ML-r2SCAN+rVV10 predicts that Sc$_4$N$_2$S$_3$ (space group #12) has a mean vibrational frequency of 303 1/cm. ML-r2SCAN+U predicts that AlInF$_6$ (space group #2) has a mean vibrational frequency of 328 1/cm. ML-DFT (r2SCAN) predicts that AcAgGe (space group #216) has a mean vibrational frequency of 98 1/cm. ML-r2SCAN+rVV10 predicts that GeSiSe$_4$ (space group #7) has a mean vibrational frequency of 190 1/cm. ML-r2SCAN+U gives Fe$_3$B$_7$O$_{13}$F (space group #161) a mean vibrational frequency of 621 1/cm. ML-DFT (r2SCAN) gives MnCuAl2 (space group Cmcm) a mean vibrational frequency of 220 1/cm. ML-r2SCAN+U gives Cd$_2$Mn$_3$O$_8$ (space group #2) a mean vibrational frequency of 387 1/cm. ML-r2SCAN+U predicts that SrInMoF$_6$ (space group #156) has a mean vibrational frequency of 213 1/cm. ML-r2SCAN+rVV10 predicts that LiAgAl$_2$Te$_4$ (space group #82) has a mean vibrational frequency of 168 1/cm. ML-DFT (r2SCAN) gives AgCu$_4$Sn (space group #216) a mean vibrational frequency of 130 1/cm. ML-DFT (r2SCAN) predicts that Ga5Ge2 (space group R3m) has a mean vibrational frequency of 137 1/cm. ML-r2SCAN+rVV10 predicts that Sn$_2$SeTe (space group #31) has a mean vibrational frequency of 93 1/cm. ML-DFT (r2SCAN) gives Ca$_2$MgMoO$_6$ (space group #146) a mean vibrational frequency of 357 1/cm. ML-DFT (r2SCAN) predicts that LaBeS$_2$ (space group #156) has a mean vibrational frequency of 242 1/cm. ML-DFT (r2SCAN) gives Ba2CaB2S6 (space group C2/m) a mean vibrational frequency of 267 1/cm. ML-DFT (r2SCAN) predicts that Nd$_5$Ta$_2$O$_{12}$ (space group #12) has a mean vibrational frequency of 314 1/cm. ML-DFT (r2SCAN) gives CuPO (space group #62) a mean vibrational frequency of 322 1/cm. ML-DFT (r2SCAN) gives Si$_7$C (space group #215) a mean vibrational frequency of 371 1/cm. ML-r2SCAN+rVV10 predicts that Sc$_4$Bi$_3$S (space group #65) has a mean vibrational frequency of 148 1/cm. ML-DFT (r2SCAN) predicts that Y$_4$In$_6$Bi$_3$O$_{15}$F$_{11}$ (space group #29) has a mean vibrational frequency of 291 1/cm. ML-r2SCAN+rVV10 gives Sr2SeO (space group I-42m) a mean vibrational frequency of 173 1/cm. ML-DFT (r2SCAN) predicts that BaGeN2 (space group Cmce) has a mean vibrational frequency of 331 1/cm. ML-DFT (r2SCAN) gives CaGeN$_2$ (space group #64) a mean vibrational frequency of 377 1/cm. ML-DFT (r2SCAN) predicts that Ho6OsO12 (space group Cm) has a mean vibrational frequency of 324 1/cm. ML-DFT (r2SCAN) predicts that Y$_4$N (space group #64) has a mean vibrational frequency of 173 1/cm. ML-r2SCAN+rVV10 gives Ca2Bi (space group I4/mmm) a mean vibrational frequency of 121 1/cm. ML-DFT (r2SCAN) predicts that Be$_3$SiO$_5$ (space group #2) has a mean vibrational frequency of 603 1/cm. ML-DFT (r2SCAN) gives NaCoTe2 (space group R-3m) a mean vibrational frequency of 138 1/cm. ML-r2SCAN+rVV10 gives AuSc$_2$H$_4$Br$_{16}$ (space group #2) a mean vibrational frequency of 253 1/cm. ML-DFT (r2SCAN) predicts that Bi$_2$Si$_2$O$_7$ (space group #14) has a mean vibrational frequency of 415 1/cm. ML-r2SCAN+rVV10 predicts that KMgP (space group #129) has a mean vibrational frequency of 197 1/cm. ML-DFT (r2SCAN) gives NaAg$_3$Ru$_2$O$_6$ (space group #12) a mean vibrational frequency of 311 1/cm.